Surrogate-model predictions

ML-predicted DFT (r2SCAN) run on α-quartz GeO₂ [P3₁21], Coᵢ migration, 3+ charge state finished: migration barrier = 0.54 eV
estimated DFT (r2SCAN) run on rhombohedral LaAlO₃ [R3̄c], Cuᵢ migration, neutral charge state finished: migration barrier = 1.22 eV
ML-estimated hybrid DFT (HSE06) run on zinc-blende GaP [F-43m], K on Ga's site next to Li on Ga's site finished: binding energy (positive if they attract) (between neutral defects) = 1.45 eV
surrogate hybrid DFT (HSE06) run on GaSb-I, complex formed by an interstitial Mn atom and a vacant Ga site finished: binding energy (positive if they attract) (v_Ga(-3) + Mn_i(+1) → v_Ga–Mn_i(-2)) = 1.38 eV
ML-hybrid DFT (HSE06) run on SrTiO3 [I4/mcm], N migration by the interstitial mechanism, tetragonal, charge -3 finished: migration barrier = 1.67 eV
ML-estimated hybrid DFT (HSE06) run on cubic Sc2O3 [Ia-3], N on O's site next to Sb on Sc's site finished: binding energy (positive if they attract) (N_O(-1) + Sb_Sc(+2) → N_O–Sb_Sc(+1)) = 1.61 eV
ML-predicted hybrid DFT (HSE06) run on beta-Ga2O3 [C2/m], I on O's site next to S on O's site finished: binding energy (positive if they attract) (I_O(+1) + S_O(0) → I_O–S_O(+1)) = 0.15 eV
surrogate hybrid DFT (HSE06) run on hexagonal GaN, complex formed by an interstitial Na atom and Mn at the Ga position (remark: shallow levels aren't counted) finished: transition level above valence band (+1/0) = 1.14 eV
ML-hybrid DFT (HSE06) run on Si2N2O [Cmc21], La on Si's site next to a vacancy of N (remark: shallow levels aren't counted) finished: transition level above valence band (0/-1) = 4.15 eV
ML-hybrid DFT (HSE06) run on diamond (C), complex formed by Pt on a lattice site and Al on a lattice site finished: binding energy (positive if they attract) (Al_C(0) + Pt_C(+1) → Al_C–Pt_C(+1)) = 3.64 eV
ML-hybrid DFT (HSE06) run on zinc-blende ZnSe, complex formed by an interstitial K atom and an interstitial Fe atom (remark: shallow levels aren't counted) finished: transition level above valence band (+3/+2) = 0.12 eV
surrogate hybrid DFT (HSE06) run on 4H-SiC [P6₃mc], complex formed by an interstitial Mn atom and Se at the Si position finished: binding energy (positive if they attract) (Fermi level at the conduction band's bottom) = 1.09 eV
ML-predicted hybrid DFT (HSE06) run on alpha-Al₂O₃ [R3̄c], complex formed by a vacant Al site and Mn at the Al position finished: binding energy (positive if they attract) (Mn_Al(+1) + v_Al(-2) → Mn_Al–v_Al(-1)) = 2.08 eV
estimated hybrid DFT (HSE06) run on wurtzite BeO [P6₃mc], complex formed by an interstitial N atom and a vacant Be site (remark: shallow levels aren't counted) finished: transition level above valence band (+2/+1) = 1.05 eV
surrogate DFT (r2SCAN) run on anatase TiO₂ [I4₁/amd], Moᵢ migration, 3+ charge state finished: migration barrier = 1.51 eV
ML-estimated hybrid DFT (HSE06) run on wurtzite ZnO [P63mc], interstitial Li next to interstitial N (remark: shallow levels aren't counted) finished: transition level above valence band (+1/0) = 1.04 eV
estimated DFT (r2SCAN) run on fcc Al [Fm3̄m], Al-vacancy-assisted migration of Al-site La finished: migration barrier = 1.54 eV
ML-predicted hybrid DFT (HSE06) run on zinc-blende GaAs, complex formed by Ge at the Ga position and F at the As position finished: binding energy (positive if they attract) (F_As(+2) + Ge_Ga(+1) → F_As–Ge_Ga(+3)) = -0.58 eV
surrogate hybrid DFT (HSE06) run on bixbyite In2O3 [Ia-3], Hf on In's site next to Li on In's site finished: binding energy (positive if they attract) (Hf_In(+1) + Li_In(0) → Hf_In–Li_In(+1)) = 0.27 eV
ML-hybrid DFT (HSE06) run on diamond-cubic Ge, complex formed by Ga on a lattice site and F on a lattice site (remark: shallow levels aren't counted) finished: transition level above valence band (+2/+1) = 0.31 eV
ML-estimated hybrid DFT (HSE06) run on HfO₂ [Pca2₁], complex formed by an interstitial vanadium atom and Y at the Hf position finished: binding energy (positive if they attract) (Y_Hf(-1) + vanadium_i(-2) → Y_Hf–vanadium_i(-3)) = 0.03 eV
estimated hybrid DFT (HSE06) run on diamond cubic Si [Fd3̄m], complex formed by an interstitial N atom and Re on a lattice site (remark: shallow levels aren't counted) finished: transition level above valence band (+1/0) = 0.81 eV
estimated hybrid DFT (HSE06) run on wurtzite AlN [P6₃mc], complex formed by an interstitial C atom and Zn at the Al position (remark: shallow levels aren't counted) finished: transition level above valence band (0/-1) = 3.04 eV
ML-estimated hybrid DFT (HSE06) run on cubic InP [F4̄3m], complex formed by an interstitial C atom and Cl at the P position finished: binding energy (positive if they attract) (Cl_P(0) + C_i(0) → Cl_P–C_i(0)) = 1.51 eV